Estimates for ideal, clean interfaces

## Ti2AlN (0001)/Cs2PbCl6 (110) stack
ML-estimated r²SCAN+rVV10 results
remark: this method failed a lab check: work of separation
work of separation: 2.7 J/m^2

## Ta (111)/AgAlSe2 (110) stack
ML-estimated r²SCAN+rVV10 results
remark: this method failed a lab check: work of separation
work of separation: 2.4 J/m^2

## Dy (0001)/PdCu3 (100) stack
ML-estimated r²SCAN+rVV10 results
work of separation: 3.6 J/m^2

## Bi2Ru2O7 (110)/YbSi2 (11-20) stack
ML-estimated r²SCAN+rVV10 results
work of separation: 2.3 J/m^2

## TiN (100)/LaCuO2 (01-12) stack
ML-estimated r²SCAN+rVV10 results
remark: this method failed a lab check: work of separation
work of separation: 1.2 J/m^2

## Cmce BaSiN2(010) on P21/c SrNb2O6(010)
ML-estimated r²SCAN+rVV10 results
work of separation: 0.6 J/m^2

## SrMg (110)/CaCl2 (110) stack
ML-estimated r²SCAN+rVV10 results
remark: this method failed a lab check: work of separation
work of separation: 0.4 J/m^2

## P63/mmc Pr(0001) on I-42d CuAlS2(110)
ML-estimated r²SCAN+rVV10 results
remark: this method failed a lab check: work of separation
work of separation: 1.8 J/m^2

## HfO2 (111) (baddeleyite structure) covered by Zn (0001)
ML-estimated r²SCAN+rVV10 results
remark: this method failed a lab check: a work of adhesion's change between two substrates
work of separation: 0.6 J/m^2

## Al (110)/SrF2 (110) stack
ML-estimated r²SCAN+rVV10 results
remark: this method failed a lab check: work of separation
work of separation: 0.6 J/m^2

## CuAlSe2 (101)/ZnGeP2 (101) stack
ML-estimated r²SCAN+rVV10 results
work of separation: 1.4 J/m^2

## P42/n Nb3Si(100) on P63/mmc Tl(10-10)
ML-estimated r²SCAN+rVV10 results
work of separation: 1.9 J/m^2

## Pnma SrNbO3(100) on Fm-3m Rh2P(110)
ML-estimated r²SCAN+rVV10 results
work of separation: 3 J/m^2

## Fm-3m LaS(100) on Fm-3m ZrN(100)
ML-estimated r²SCAN+rVV10 results
work of separation: 1 J/m^2

## Al (100)/FeB (210) stack
ML-estimated r²SCAN+rVV10 results
work of separation: 3 J/m^2

## Pm-3m ZrIr3(110) on P42/mnm ZnF2(110)
ML-estimated r²SCAN+rVV10 results
remark: this method failed a lab check: work of separation
work of separation: 1.7 J/m^2